Approximate values from a learned model for materials that may not exist.

[ML-HSE06] PbCaO2 in R-3m, (10-17)-oriented surface, from the bulk band edges: ionisation energy = 4.41 eV
[ML-HSE06] SrCu(OH)4·H2O in P2/c, (010) surface, from the bulk band edges: ionisation energy = 6.03 eV
[ML-r²SCAN+U] AgTiVO5 in Cc, (001)-oriented surface, from the bulk band edges: ionisation energy = 6.71 eV
[ML-HSE06] MoO(SO4) in P21/m, (001)-oriented surface, from the bulk band edges: ionisation energy = 7.44 eV
[ML-r²SCAN] KLa2NbO6 in C2/m, (101)-oriented surface, from the bulk band edges: ionisation energy = 5.68 eV
[ML-HSE06] LiLaSi in F-43m, (100)-oriented surface, from the bulk band edges: ionisation energy = 3.13 eV
[ML-r²SCAN+U] C22H38O6 in P1, (-111)-oriented surface, from the bulk band edges: ionisation energy = 5.65 eV
[ML-HSE06] ZnMn3O4 in I-42m, (102)-oriented surface, from the bulk band edges: ionisation energy = 5.35 eV
[ML-HSE06] ThZnAsN in R-3m, (0001) surface, from the bulk band edges: ionisation energy = 4.66 eV
[ML-HSE06] Ca6Ti4ZnBi2O18 in C2, (021)-oriented surface, from the bulk band edges: ionisation energy = 5.87 eV
[ML-HSE06] CrCu4AgF15 in Pc, (10-3)-oriented surface, from the bulk band edges: ionisation energy = 9.04 eV
[ML-r²SCAN+rVV10] PtTe2O5 in C2/c, (100)-oriented surface, from the bulk band edges: ionisation energy = 4.65 eV
[ML-r²SCAN] K3NaCr2O8 in C2/c, (11-1) surface, from the bulk band edges: ionisation energy = 5.94 eV
[ML-r²SCAN+U] Sr3FeNb2O9 in P-1, (001)-oriented surface, from the bulk band edges: ionisation energy = 3.02 eV
[ML-r²SCAN+rVV10] As10H12Br10Se8 in P-1, (121)-oriented surface, from the bulk band edges: ionisation energy = 5.92 eV
[ML-HSE06] Cu2WO4 in Pnma, (001) surface, from the bulk band edges: ionisation energy = 6.27 eV
[ML-r²SCAN] hafnium titanate (HfTiO4) in R-3c, (10-14)-oriented surface, from the bulk band edges: ionisation energy = 7.57 eV
[ML-HSE06] Sr2CN2I in P21/m, (001)-oriented surface, from the bulk band edges: ionisation energy = 4.79 eV
[ML-HSE06] La2CoRuO6 in C2/m, (110)-oriented surface, from the bulk band edges: ionisation energy = 4.02 eV
[ML-r²SCAN] NaP10 in Cmc21, (010)-oriented surface, from the bulk band edges: ionisation energy = 4.85 eV
[ML-r²SCAN+rVV10] TeF4 in P212121, (102) surface, from the bulk band edges: ionisation energy = 8.37 eV
[ML-r²SCAN] zircon-type ytterbium orthovanadate, (001)-oriented surface, from the bulk band edges: ionisation energy = 7.60 eV
[ML-HSE06] Sr3GeIrO6 in C2/c, (010)-oriented surface, from the bulk band edges: ionisation energy = 2.70 eV
[ML-r²SCAN+rVV10] InSiPS in Pbcn, (130) surface, from the bulk band edges: ionisation energy = 5.35 eV
[ML-r²SCAN] LuAl4C3N in P3m1, (0001) surface, from the bulk band edges: ionisation energy = 3.06 eV
[ML-HSE06] BeP4 in P21/c, (010)-oriented surface, from the bulk band edges: ionisation energy = 5.36 eV
[ML-r²SCAN+U] SrTaO2N in Cc, (010) surface, from the bulk band edges: ionisation energy = 5.13 eV
[ML-r²SCAN+rVV10] RuOCl2 in Immm, (001)-oriented surface, from the bulk band edges: ionisation energy = 6.31 eV
[ML-HSE06] In3AuO6 in P2/m, (110)-oriented surface, from the bulk band edges: ionisation energy = 7.17 eV
[ML-HSE06] strontium lutetium oxide (SrLu2O4) in Pnma, (110)-oriented surface, from the bulk band edges: ionisation energy = 5.91 eV
[ML-HSE06] SnTl2O3 in P-3m1, (01-12)-oriented surface, from the bulk band edges: ionisation energy = 5.02 eV
[ML-r²SCAN+U] MnSc2VO6 in P1, (110)-oriented surface, from the bulk band edges: ionisation energy = 4.60 eV